About these data: all values are estimated by a machine-learned model of the named method and are neither calculated nor measured. Some random noise has been added.

The pairing energy for neutral defects (positive = bound) that surrogate DFT-HSE06 assigns to Al on Ca's site next to Hf on Ca's site in CaF2 (Fm-3m) is 0.3 eV.
With surrogate DFT-r2SCAN, the segregation energy (dopant energy at the best interface site minus that inside the semiconductor) for P on a host lattice site at the buried interface of Yb (fcc)-covered Si(110) (remark: an idealized interface) is -1.05 eV.
For manganese at the silicon position adjacent to the scandium interstitial in zinc blende SiGe (F4̄3m, modeled as an ordered alloy), the binding energy (positive if they attract) (between neutral defects) expected from surrogate DFT-HSE06 is 2.2 eV.
Entry for a Si substitutional on O complexed with a Sb substitutional on O in tetragonal strontium titanate (I4/mcm, No. 140): surrogate DFT-HSE06 binding energy (neutral pair from neutral constituents, positive means attraction) = 0.8 eV.
The predicted binding energy (positive if they attract) (between neutral defects) for a H–Nb defect pair (H_{Ge}–Nb_{i}) in zinc blende SiGe (ordered alloy structure), using surrogate DFT-HSE06, is 2.3 eV.
For interstitial Au at an interface site in the CaGe2/Si(111) stack (remark: an idealized interface), we find the surrogate DFT-r2SCAN dopant segregation energy (best interface site relative to the semiconductor interior, negative if the interface is preferred) to be -1.4 eV.
Using surrogate r2SCAN+rVV10, we find that the film-substrate work of separation (including relaxation, with the impurity remaining on the surface where it is more stable) for the Pt(001)/RuO2(110) (rutile structure) boundary decorated with Cl impurities at 2.0e14 cm⁻² (remark: this method has passed no lab check, and failed one on pairs that react) is 1.2 J m⁻².
Surrogate DFT-HSE06 | the complex formed when an extra vanadium atom between lattice sites joins a complex of one vacancy and three S on adjoining lattice sites in diamond-cubic germanium | incremental binding energy (separate cluster and interstitial minus the combined complex, all neutral) | 2.9 eV
Turning to the Co(0001)/In2O3(11-20) (corundum structure) interface after the addition of Al at a dose of 3.6e14 cm^-2 (remark: this method failed a lab check: a work of adhesion's change between two substrates), the surrogate r2SCAN+rVV10 relaxed interfacial work of separation amounts to 1.8 J m⁻².
In surrogate DFT-HSE06, the stepwise interstitial binding energy associated with the Al interstitial bound to the Se4V complex in diamond cubic Si (Fd-3m) (remark: all defects neutral) is 0.5 eV.
Q: What is the surrogate DFT-r2SCAN interface segregation energy (lowest-energy interface site minus semiconductor bulk site) for N on a host lattice site at the boundary between Ge(111) and a film of ZrSi2 (remark: an idealized interface)? A: -4.23 eV.
The surrogate DFT-HSE06 data give the binding energy (positive if they attract) (between neutral defects) for the $\mathrm{Ba_{Si}}$-$\mathrm{C_{i}}$ complex in diamond cubic Si as 2.0 eV.
Going by surrogate DFT-r2SCAN, the work of adhesion (energy per area to part the interface into relaxed surfaces, leaving the impurity where the energy is lower) for In(101) on ScB2(10-11) (aluminium diboride structure) with an amount of O equivalent to 1.22 ML trapped beneath the film (remark: not checked against measurements) should be about 0.3 J m⁻².
Question: For a Na–Br defect pair (Na(i)–Br(O)) in α-quartz GeO2 (P3_121, trigonal), what is the binding energy (positive if they attract) (between neutral defects) in surrogate DFT-HSE06? Answer: 0.0 eV.
The surrogate DFT-HSE06 value of the pair binding energy (positive = bound) for neutral defects for As on O's site next to Cu on Y's site in cubic Y2O3 (Ia-3) is about 3.3 eV.
[surrogate DFT-r2SCAN] The dopant segregation energy for an interface between a-Dy0.6Hf0.4O1.7 and SiGe3(001) containing the Mo_i defect (remark: an idealized interface; a learned potential made the glass) is -1.87 eV.
In the case of a defect pair of Br replacing As and Sc replacing Ga in cubic GaAs, the binding energy (positive if they attract) (between neutral defects) from surrogate DFT-HSE06 is 0.8 eV.
